ML estimates for possibly hypothetical materials:

When Ti6IrTe2 (P-62m) is calculated with ML-r2SCAN, the ε2 at 1 eV excluding the intraband (Drude) term is 41.3. We ran ML-r2SCAN on Zr2CuPd (P4/nmm) and found that its ε2 at 1 eV excluding the intraband (Drude) term is 30.9. When CaGa2Al10 (Cmcm) is calculated with ML-r2SCAN, the ε2 at 1 eV excluding the intraband (Drude) term is 90. When TiFePdSn (Pmmm) is calculated with ML-r2SCAN, the ε2 at 1 eV excluding the intraband (Drude) term is 34.3. We ran ML-r2SCAN on La5AlSi2 (I4/mcm) and found that its ε2 at 1 eV excluding the intraband (Drude) term is 36.8. We ran ML-r2SCAN on CoSb10Pd3Rh9 (P4/mmm) and found that its ε2 at 1 eV excluding the intraband (Drude) term is 31.5. When Ca3Zn12Ga16Ag4Sb6 (C2/m) is calculated with ML-r2SCAN, the ε2 at 1 eV excluding the intraband (Drude) term is 64. We ran ML-r2SCAN on Hf3YRh8 (R3m) and found that its ε2 at 1 eV excluding the intraband (Drude) term is 54.6. We ran ML-r2SCAN on Hf3Ga2In4 (C2/m) and found that its ε2 at 1 eV excluding the intraband (Drude) term is 33.9. When HfNiZn11 (C2/m) is calculated with ML-r2SCAN, the ε2 at 1 eV excluding the intraband (Drude) term is 39.7. When Y3Nb5SnHN4 (Cmcm) is calculated with ML-r²SCAN+rVV10, the ε2 at 1 eV excluding the intraband (Drude) term is 31.4. When Ti3PbO (Pm-3m) is calculated with ML-r2SCAN, the ε2 at 1 eV excluding the intraband (Drude) term is 33.7. We ran ML-r2SCAN on Ca10Zn2Co3Ir9 (R3m) and found that its ε2 at 1 eV excluding the intraband (Drude) term is 27.3. When ThPtGa (P-62m) is calculated with ML-r2SCAN, the ε2 at 1 eV excluding the intraband (Drude) term is 32.5. When CaZn5 (P6/mmm) is calculated with ML-r2SCAN, the ε2 at 1 eV excluding the intraband (Drude) term is 20.0. When Ca2MgAg3 (Fmmm) is calculated with ML-r2SCAN, the ε2 at 1 eV excluding the intraband (Drude) term is 18.8. When Cu3Zn3C (R-3m) is calculated with ML-r2SCAN, the ε2 at 1 eV excluding the intraband (Drude) term is 23.9. When Y6Sn2SbTe3 (C2/m) is calculated with ML-r²SCAN+rVV10, the ε2 at 1 eV excluding the intraband (Drude) term is 4.94. We ran ML-r2SCAN on La4HfSc10Zn8Sb6 (P4mm) and found that its ε2 at 1 eV excluding the intraband (Drude) term is 26.1. When Sr6PtAl (Amm2) is calculated with ML-r2SCAN, the ε2 at 1 eV excluding the intraband (Drude) term is 25.0. When Hf2PtV3 (Fddd) is calculated with ML-r2SCAN, the ε2 at 1 eV excluding the intraband (Drude) term is 45.7. When Ca3Co9Pt2 (Immm) is calculated with ML-r2SCAN, the ε2 at 1 eV excluding the intraband (Drude) term is 40.5. When Ba2PtZn (R3m) is calculated with ML-r²SCAN+rVV10, the ε2 at 1 eV excluding the intraband (Drude) term is 26.2. We ran ML-r2SCAN on Hf2CAs (R-3m) and found that its ε2 at 1 eV excluding the intraband (Drude) term is 6.3.